crystal, space group, method, density ρ [g/cm³]
MgNiF6, Fm-3m, ML-rev-vdW-DF2, 3.17
NiSr7Ta32O88, P312, ML-DFT-r2SCAN, 7.79
ZrTiP4IrRu2, P4mm, ML-r²SCAN+rVV10, 8.10
BeIn2ZrN4, R3m, ML-DFT-r2SCAN, 6.32